Calculated results with some random noise added

With approximate HSE06, we obtain for Li on Mg's site next to Na on Mg's site in MgO in Fm-3m a binding energy E_b (Li_Mg× + Na_Mg× ⇌ (Li_Mg-Na_Mg)×, > 0 is attractive) of 0.27 eV. With approximate HSE06, we obtain for a defect pair of S substituting for O and S substituting for O in α-quartz silicon dioxide in P3₂21, #154 a charge-state transition level (+2/+1) referenced to the VBM of 1.87 eV. With approximate HSE06, we obtain for a defect pair of interstitial H and interstitial H in calcium fluoride in Fm-3m, #225 a binding energy E_b (Hᵢ′ + Hᵢ′ ⇌ (Hᵢ-Hᵢ)′′, > 0 is attractive) of 0.43 eV. Calculations on a defect pair of Li substituting for Ga and C substituting for Ga in gallium(III) nitride with approximate HSE06 (remark: the host may rearrange around C_Ga–Li_Ga(+2)) yield a binding energy E_b (C_Ga•• + Li_Ga× ⇌ (C_Ga-Li_Ga)••, > 0 is attractive) of 1.48 eV. Calculations on B on Si's site next to Sn on Si's site in diamond cubic Si in Fd-3m with approximate HSE06 yield a binding energy E_b (B_Si′ + Sn_Si× ⇌ (B_Si-Sn_Si)′, > 0 is attractive) of 0.57 eV. With approximate r2SCAN, we obtain for Ar interstitial migration in β-silicon nitride in P6₃/m, #176 (neutral) a barrier to migration in the [0 0 1] direction of 0.09 eV. Calculations on Si on Hf's site next to Y on Hf's site in HfSiO4 in I41/amd with approximate HSE06 (remark: the host may rearrange around Si_Hf–Y_Hf(+1); the host may rearrange around Si_Hf(+2)) yield a binding energy E_b (Si_Hf•• + Y_Hf′ ⇌ (Si_Hf-Y_Hf)•, > 0 is attractive) of 1.17 eV. Calculations on a defect pair of Si substituting for Al and Mg substituting for Al in theta-aluminium oxide with approximate HSE06 yield a charge-state transition level (0/-2) referenced to the VBM of 6.39 eV. Calculations on a defect pair of a N vacancy and Zn substituting for Al in aluminum nitride with approximate HSE06 yield a binding energy E_b (Zn_Al′ + V_N•• ⇌ (Zn_Al-V_N)•, > 0 is attractive) of 2.39 eV. With approximate HSE06, we obtain for a defect pair of Si substituting for Hf and N substituting for O in hafnium dioxide in Pca2₁, #29 (remark: some electrons of N_O–Si_Hf(-3) may be the host's own) a binding energy E_b (N_O′ + Si_Hf′′ ⇌ (N_O-Si_Hf)′′′, > 0 is attractive) of -0.32 eV. Calculations on a defect pair of a monovacancy and a substitutional As atom in carbon in Fd-3m, #227 with approximate HSE06 yield a binding energy E_b (E_F = E_v + E_g/2, > 0 is attractive) of 8.16 eV. Calculations on Sn interstitial migration in garnet Y₃Al₅O₁₂ in Ia-3d, #230 (+4 charge state) with approximate r2SCAN (remark: r2SCAN's barrier changed by -0.30 eV from the smaller supercell to the larger, so it may not be converged in the cell's size; In r2SCAN a form with the displaced host atom further from the guest, or the host further rearranged, lies up to 0.2 eV below the lowest compact form) yield a migration barrier in all three dimensions of 1.74 eV. Calculations on diffusion of Zn-site Ca via Zn vacancies in zinc(II) selenide (-2 charge state) with approximate HSE06 (remark: The r2SCAN search in 128 sites also met a path whose top is at only about 1.3 eV) yield a migration barrier in all three dimensions of 1.4 eV. Calculations on a defect pair of vanadium substituting for Si and B substituting for Si in 4H-silicon carbide with approximate HSE06 yield a binding energy E_b (E_F = E_v + E_g/2, > 0 is attractive) of 0.1 eV. Calculations on a defect pair of interstitial H and C substituting for O in bixbyite indium sesquioxide in Ia-3, #206 with approximate HSE06 (remark: the host may rearrange around C_O–H_i(+3)) yield a binding energy E_b (C_O•• + Hᵢ• ⇌ (C_O-Hᵢ)•••, > 0 is attractive) of 0 eV. Calculations on F on O's site next to Hf on Zr's site in monoclinic ZrO2 in P21/c with approximate HSE06 yield a binding energy E_b (F_O× + Hf_Zr× ⇌ (F_O-Hf_Zr)×, > 0 is attractive) of 0.4 eV. Calculations on B interstitial migration in β-gallia in C2/m, #12 (+3 charge state) with approximate HSE06 yield a barrier to migration in the [0 1 0] direction of 0.93 eV. With approximate HSE06, we obtain for a defect pair of an O vacancy and Ta substituting for Hf in ordered Hf₀.₅Zr₀.₅O₂ in Pc, #7 (compositionally ordered alloy) a charge-state transition level (-1/-2) referenced to the VBM of 5.12 eV. Calculations on Br migration by the interstitial mechanism in MoS2 in P63/mmc (bulk 2H, charge +1) with approximate HSE06 (remark: The test that the top is a first-order saddle didn't settle) yield a (0 0 1) in-plane migration barrier of 0.64 eV. Calculations on a defect pair of N substituting for O and N substituting for O in rutile germanium oxide with approximate HSE06 yield a charge-state transition level (0/-1) referenced to the VBM of 1.86 eV. With approximate HSE06, we obtain for a defect pair of a Si vacancy and P substituting for Si in zirconium orthosilicate in I4₁/amd, #141 (remark: the host may rearrange around P_Si–v_Si(+3); P_Si–v_Si(+3) has rearranged away from the named sites; the host may rearrange around P_Si–v_Si(+2); P_Si–v_Si can rearrange into a lower defect; a lower state of P_Si–v_Si(+2) may be missing; a lower state of P_Si–v_Si(+3) may be missing) a charge-state transition level (+3/+2) referenced to the VBM of 0.25 eV. With approximate HSE06, we obtain for Be on Ga's site next to Sn on Ga's site in zinc-blende GaAs in F-43m a binding energy E_b (neutral pair from neutral constituents, > 0 is attractive) of 1.79 eV. With approximate r2SCAN, we obtain for Zn interstitial migration in zinc blende boron arsenide in F-43m, #216 (+2 charge state) a migration barrier in all three dimensions of 1.58 eV. With approximate r2SCAN, we obtain for Ga interstitial migration in bixbyite yttrium(III) oxide in Ia-3, #206 (+3 charge state) a migration barrier in all three dimensions of 1.24 eV.